Estimates only: a machine-learned model predicted what each named method would give, and no value below is a calculation or measurement. Some random noise has been added.

If you need the binding energy (separated minus paired, all defects neutral) for a single Ta interstitial immediately neighbouring the Sc_i defect in zinc-blende InP, ML-predicted HSE06 gives 0.7 eV.
Modelling N occupying one Si site and the Sc-on-Si substitution on neighbouring sites in SiGe, ordered as zinc blende (the real alloy is random) with ML-predicted HSE06, one finds that the pairing energy (isolated neutral defects minus neutral pair, positive if bound) is 1.54 eV.
Our ML-predicted r2SCAN estimate of the interfacial segregation energy (energy at the preferred interface site, taking the semiconductor interior as zero) for an extra Zr atom between lattice sites at the interface of SrGe (relaxed from COD 2311053) on Si(110) (remark: an idealized interface) is -1.10 eV.
ML-predicted HSE06 | a defect pair in Ge (Fd-3m) with one Au atom in an interstitial position next to a single Ru interstitial | association energy (energy released on pairing, with all species neutral) | 1.4 eV
As for zinc-blende AlAs with the F_As substitutional defect sitting right next to a single Se atom replacing As, the pair binding strength (energy by which the neutral pair lies below its separate neutral constituents) with ML-predicted HSE06 comes out at about 0.1 eV.
The ML-predicted HSE06 prediction for the binding energy (drop in energy from two distant neutral defects to one neutral pair) of an extra O atom between lattice sites and the H_C substitutional defect side by side in 4H-SiC is 4.76 eV.
The predicted segregation energy (best interface site versus semiconductor bulk, negative values favour pile-up) for an interstitial Sc atom at the plane of contact between NiP (relaxed from COD 1537574) and Si(110) (remark: an idealized interface), using ML-predicted r2SCAN, is about -2.83 eV.
The ML-predicted r2SCAN+rVV10 data give the interfacial work of separation for the W(110)-on-AlF3(01-12) (rhombohedral trifluoride structure) interface carrying 2.8 N atoms per square nanometre (remark: this method failed a lab check: a work of adhesion's change between two substrates) as 0.87 J/m2.
At the ML-predicted r2SCAN+rVV10 level, the relaxed adhesion energy (work per area to split the interface, minimized over which surface keeps the impurity) for NiAl(110) deposited over 12.7 H atoms per square nanometre on YB2(10-11) (aluminium diboride structure) (remark: this method has passed no lab check, and failed one on pairs that react) is 1.1 J/m².
Checked the ML-predicted HSE06 trapping energy (energy released when the neutral cluster binds one more neutral interstitial) for a single Al3V defect in germanium with an extra C atom between lattice sites attached and got about 5.6 eV.
